Estimates, from a fitted model

For each compound: ML-estimated band gap [electron-volts]; ML-estimated elastic modulus E [GPa]; ML-estimated formation enthalpy per atom [eV/atom]; ML-estimated Debye temperature [K]; ML-estimated static dielectric constant
Al1.9Sn0.1O3 7.25, 325, -3.4, 880, 11
KSbSO6 [Fd-3m] 4.03, 88, -1.7, 380, 8
Al6GeSe5 2.10, 64, -0.77, 280, 13
PrKGeS4 3.16, 36.7, -1.5, 220, 11
KSe2TlO4F2 4.05, 31.0, -1.4, 200, 11
In1.64Ga0.36CuS3.5 1.57, 69, -0.68, 270, 12
CaLa3Mo3N10Na 1.78, 132, -1.0, 380, 24
BaGeH15N3O6 4.91, 39.5, -1.0, 370, 6.5
Ga5BO9 5.04, 182, -2.3, 540, 10
Hg7.5As4Cl3I3 1.73, 30.5, -0.34, 130, 19
RbSnBr2.5Cl0.5 2.38, 19.9, -1.4, 140, 19
P2O4.9Se0.1 6.64, 63, -2.2, 430, 5.1
Pr2Pt2S7 [Fd-3m] 1.18, 97, -1.3, 280, 16
Sr3.5Ca0.5Ti3O10 3.34, 227, -3.4, 520, 190
GaZnNO 2.99, 190, -1.3, 510, 9
TbPS 1.33, 133, -1.8, 360, 18